Within ML-r²SCAN+rVV10 with HSE06 band edges, a Pd(001) coating on LaInO3(100) (orthorhombic perovskite type) is found to have an electron barrier height of 2.00 eV. a Ce(001) coating on SiO2(110) (rutile structure) was studied in ML-r²SCAN+rVV10 with HSE06 band edges, where its electron barrier height equals 2.94 eV. Within ML-r²SCAN+rVV10 with HSE06 band edges, an Al(001) coating on Sr-ended SrZrO3(010) (orthorhombic perovskite type) is found to have an electron barrier height of 0.91 eV. a CuZn(110) coating on BaSO4(001) (baryte type) was studied in ML-r²SCAN+rVV10 with HSE06 band edges, where its electron barrier height equals 4.19 eV. Au(111) on Sr2TiO4(001) (K2NiF4 structure) was studied in ML-r²SCAN+rVV10 with HSE06 band edges, where its electron barrier height equals 2.09 eV. a Cd(0001) coating on MgGa2O4(001) (spinel type) was studied in ML-r²SCAN+rVV10 with HSE06 band edges, where its electron barrier height equals 1.22 eV. Within ML-r²SCAN+rVV10 with HSE06 band edges, a Fe(110) coating on InTaO4(010) (wolframite type) is found to have an electron barrier height of 1.44 eV. a RuAl(110) coating on PbF2(111) (fluorite type) was studied in ML-r²SCAN+rVV10 with HSE06 band edges, where its electron barrier height equals 2.31 eV. Within ML-r²SCAN+rVV10 with HSE06 band edges, Cr(110) on BeO(10−10) (wurtzite structure) is found to have an electron barrier height of 4.99 eV. a CuPd(110) coating on Li3PO4(110) (lithiophosphate type) was studied in ML-r²SCAN+rVV10 with HSE06 band edges, where its electron barrier height equals 4.96 eV. a Ce(111) coating on ZrO2(001) (baddeleyite structure) was studied in ML-r²SCAN+rVV10 with HSE06 band edges, where its electron barrier height equals 0.80 eV. Ca(111) on BaO-ended BaTiO3(001) (cubic perovskite structure) was studied in ML-r²SCAN+rVV10 with HSE06 band edges, where its electron barrier height equals 0.05 eV. a CuZn(110) coating on Sr-ended SrZrO3(101) (orthorhombic perovskite type) was studied in ML-r²SCAN+rVV10 with HSE06 band edges, where its electron barrier height equals 1.91 eV. a CuPd(110) coating on CaMoO4(001) (scheelite type) was studied in ML-r²SCAN+rVV10 with HSE06 band edges, where its electron barrier height equals 0.84 eV. Within ML-r²SCAN+rVV10 with HSE06 band edges, a Ni(001) coating on Sc2Si2O7(110) (thortveitite type) is found to have an electron barrier height of 2.00 eV. Within ML-r²SCAN+rVV10 with HSE06 band edges, a Hf(0001) coating on GeO2(110) (rutile structure) is found to have an electron barrier height of 0.35 eV.